Machine-learning estimates, not calculations

formula & method & remark & W$_{sep}$ [J/m²] \\
\hline
Pd$_2$Si(10$\bar{1}$0)/MgGeAs$_2$(110) junction & ML-r2SCAN+rVV10 & this method failed a lab check: work of separation & 1.7 \\